Task: estimate the ML-r2SCAN meta-GGA result for melt-quenched amorphous Ge–Te–Se (24 at.% Ge, 7 at.% Te and 69 at.% Se) (remark: a learned potential made the glass).
Answer: static dielectric constant ε<sub>0</sub> 8.7

Q: What does ML-r2SCAN meta-GGA give for melt-quenched amorphous In–Ga–Se (32 at.% In, 28 at.% Ga and 40 at.% Se) (remark: a learned potential made the glass)?
A: The static dielectric constant ε<sub>0</sub> is 22.1.

Q: What does ML-r2SCAN meta-GGA give for melt-quenched amorphous hafnium aluminum titanium oxide (Al/(Hf+Al+Ti) = 0.14, Ti/(Hf+Al+Ti) = 0.09) (remark: a learned potential made the glass)?
A: The static dielectric constant ε<sub>0</sub> is 18.5.

Task: estimate the ML-r2SCAN meta-GGA result for melt-quenched amorphous hafnium phosphorus zirconium oxide (P/(Hf+P+Zr) = 0.2, Zr/(Hf+P+Zr) = 0.04) (remark: a learned potential made the glass).
Answer: static dielectric constant ε<sub>0</sub> 14.5